Compound & Space group & Method & Remark & Result \\
\hline
NiCa$_2$P$_2$(010) surface & C2/m & ML-r2SCAN & - & work function φ 3.55 eV \\
Fm-3m Ag(100) on P63/mmc LaSeF(10-10) & - & ML-r2SCAN+rVV10 & this method failed a lab check & interface separation energy 0.51 J m-2 \\
Au$_4$AgI$_5$ & R32 & ML-r2SCAN & - & G-modulus 3.76 GPa \\
RbSrCO$_3$F & P$\bar{6}$m2 & ML-r2SCAN & without LO-TO splitting & highest optical phonon frequency at Γ 1450 cm⁻¹ \\
Co8Ir & I4/mmm & ML-PBEsol & - & electrical resistivity at 300 K 5.9 μΩ cm \\
In$_2$BaAs$_2$ & P2/m & ML-HSE06 & - & predicted E$_{gap}$ 0.72 eV \\
melt-quenched amorphous Ti$_{22.4}$Al$_{13.1}$O$_{64.5}$ & - & ML-r2SCAN with HSE06's shift & a learned potential made the glass; this method failed a lab check & predicted Tauc gap 4.12 eV \\
Ag$_4$Sr$_2$As$_3$(110) surface & I$\bar{4}$m2 & ML-r2SCAN & - & work function φ 3.94 eV \\